Machine-learning estimates, not calculations

Compound & Method & Remark & Work of separation [J/m²] \\
\hline
NbP(101) (I41md)/Mo2N(001) (I41/amd) interface & ML-estimated r2SCAN+rVV10 & - & 3.44 \\
4H SiC(0001)B on R-3m RbDyO2(0001) & ML-estimated r2SCAN+rVV10 & - & 0.75 \\
ZrAl3(001) (I4/mmm)/YPt3(100) (Pm-3m) interface & ML-estimated r2SCAN+rVV10 & - & 6.02 \\
Sb2Se3(100) (Pnma)/RbGeI3(100) (Pm-3m) interface & ML-estimated r2SCAN+rVV10 & - & 0.28 \\
TiN(100) (Fm-3m)/La(100) (Fm-3m) interface & ML-estimated r2SCAN+rVV10 & - & 1.69 \\
P63/mmc Zn(0001) on R-3m PdCoO2(0001) & ML-estimated r2SCAN+rVV10 & - & 4.15 \\
YGe(001) (Cmcm)/AuSn(10-11) (P63/mmc) interface & ML-estimated r2SCAN+rVV10 & - & 1.91 \\
P6/mmm AlB2(0001) on Fm-3m InTe(111) & ML-estimated r2SCAN+rVV10 & - & 1.06 \\
LaZn(110) (Pm-3m)/Sr(0001) (P63/mmc) interface & ML-estimated r2SCAN+rVV10 & - & 1.13 \\
La2O3(0001) (P-3m1)/SrSb2O6(11-20) (P-31m) interface & ML-estimated r2SCAN+rVV10 & - & 1.83 \\
InSe(0001) (P63/mmc)/SnS(100) (Pnma) interface & ML-estimated r2SCAN+rVV10 & - & 0.28 \\
Nb3Ge(110) (Pm-3n)/Pd7Se4(010) (P21212) interface & ML-estimated r2SCAN+rVV10 & - & 4.58 \\
I4/mmm MoSi2(110) on Pa-3 PdSb2(111) & ML-estimated r2SCAN+rVV10 & - & 2.86 \\
LaNi2(100) (Fd-3m)/InTaO4(110) (P2/c) interface & ML-estimated r2SCAN+rVV10 & this method failed a lab check: work of separation & 3.01 \\
ZnTe(110) (F-43m)/RuSe2(100) (Pa-3) interface & ML-estimated r2SCAN+rVV10 & - & 0.73 \\
NdGa2(10-12) (P6/mmm)/Ti2C(110) (Fd-3m) interface & ML-estimated r2SCAN+rVV10 & - & 3.55 \\